Ba3S5Si (P2_12_12_1), at 300 K
functional: ML-DFT (r2SCAN)
constant-volume volumetric heat capacity ρc_v: 1.4 MJ/(m³ K)

CoS3Zn2 (Cc), at 300 K
functional: ML-DFT (r2SCAN)
constant-volume volumetric heat capacity ρc_v: 2.0 MJ/(m³ K)

GeO6Ta2 (P-1), at 300 K
functional: ML-DFT (r2SCAN)
constant-volume volumetric heat capacity ρc_v: 2.5 MJ/(m³ K)

Zn2Al2Se4S (P-3m1), at 300 K
functional: ML-r2SCAN+rVV10
constant-volume volumetric heat capacity ρc_v: 1.6 MJ/(m³ K)